C₁₀Li₁₂N₈S₄ (#15); ML-HSE06; estimated Eg: 4.20 eV
CuSc₂Ge₂ (#12); ML-r2SCAN; shear modulus μ: 63 GPa